diamond(110)/ScCu$_{2}$Ga interface
functional: ML-r2SCAN with HSE06 band edges
remark: this method failed a lab check
electron Schottky barrier: 4.29 eV